Ni₂Te₃Zr in No. 11 was studied in ML-r2SCAN+D4, where its shear modulus of elasticity equals 16 GPa.
C₁₂H₁₀Cl₂NNaO₅ in No. 2 was studied in ML-r2SCAN+rVV10, where its estimated bandgap energy equals 2.1 eV.
Within ML-r2SCAN+rVV10, amorphous Si72La28 oxynitride with 71% N (remark: a learned potential made the glass) is found to have an energy of formation ΔE_f of -1.8 eV/atom.
Within ML-r²SCAN, amorphous Ta44Hf43Zr13 oxide (remark: a learned potential made the glass) is found to have a static dielectric constant of 19.
Within ML-r2SCAN+rVV10, a film of Os (0001) on IrO₂ (101) (rutile structure) (remark: this method failed a lab check) is found to have an ideal work of separation of 3.3 J/m^2.
ZnInAsSe in R3m was studied in ML-r2SCAN+rVV10 (remark: without LO-TO splitting), where its highest optical phonon frequency at Γ equals 233 cm⁻¹.
Within ML-r2SCAN+rVV10 with HSE06 band edges, CuAl₂ (101) [I4/mcm]/HfO₂ (111) [P2₁/c] (remark: this method failed a lab check) is found to have an n-type barrier height of 1.2 eV.
Within ML-r2SCAN with HSE06's shift, amorphous As4Te58S38 (remark: a learned potential made the glass; this method failed a lab check) is found to have an estimated optical band gap (Tauc) of 0.7 eV.
Within ML-r2SCAN+rVV10 with HSE06 band edges, GeS monolayer/Mo (110) (remark: this method failed a lab check) is found to have an n-type barrier height of 1.0 eV.
Bi₃Se in No. 25 was studied in ML-r2SCAN+rVV10, where its intraband plasma frequency equals 6.4 eV.
Within ML-r2SCAN+rVV10, CsIn₇S₉ in No. 59 is found to have an electron band mass of 0.4 m0.
largely disordered ReAl on top of Al₂O₃ was studied in ML-r²SCAN (remark: a learned potential made the glass; this method failed a lab check), where its effective work function (EWF) equals 4.0 eV.
Within ML-r2SCAN+rVV10, C₄Cl₂Li₂O₃ in No. 2 is found to have an electron band mass of 6 m0.
Within ML-r²SCAN, MnNi₂Sc₃ in No. 123 is found to have a shear modulus of elasticity of 44 GPa.
W2HfS6 in P-6m2 was studied in ML-r2SCAN and r2SCAN+rVV10, where its static ε_r equals 12.
Within ML-r2SCAN+D3, As₂₂Sb₃₄Si₁₂Te₃₂ glass (remark: a learned potential made the glass) is found to have a per-atom formation energy of 0.0 eV/atom.
B₀.₅₂Mg₀.₄₈OxNy glass (N/(N+O) = 0.29) was studied in ML-r2SCAN+rVV10 (remark: a learned potential made the glass), where its mass density ρ_m equals 2.5 g/cm^3.
Ba2ZrTl6Sn3S12 in P21/m (temperature: 300) was studied in ML-r2SCAN+rVV10, where its directionally averaged lattice thermal conductivity κ_l at room temperature for a monoisotopic composition (Peierls–Boltzmann equation, r2SCAN) equals 0.5 W/mK.
C₂LiN₇Na₄ in No. 139 was studied in ML-r²SCAN, where its directionally averaged lattice thermal conductivity κ_l at room temperature for a monoisotopic composition (Peierls–Boltzmann equation, r2SCAN) equals 2.2 W/mK.
A neutral vacancy on the Ti sublattice (V_Ti) in GaLaO₅Ti in No. 15 (Ti-rich) was studied in ML-r²SCAN, where its formation energy E_f equals 14.6 eV.
Ca30Sb15As2P3 in P-3m1 was studied in ML-r2SCAN+rVV10, where its hole effective mass equals 0.9 m0.
Within ML-r2SCAN+rVV10, AgBaSSe₂Y in No. 63 is found to have a hole effective mass of 0.7 m0.
the interface of LaAlO₃ with LaAlₓY₁₋ₓO₃ (x = 0.75), strained to BaTiO₃ (001) was studied in an ML model of a dielectric-dependent hybrid + spin-orbit coupling (remark: this method failed a lab check), where its valence band offset E_v(LaAlO₃) − E_v(LaAl₀.₇₅Y₀.₂₅O₃) equals 0.1 eV.
Within ML-r²SCAN, the (110) CuLi₂RhSe₄ surface in No. 111 is found to have a surface energy per unit area of 0.3 J/m^2.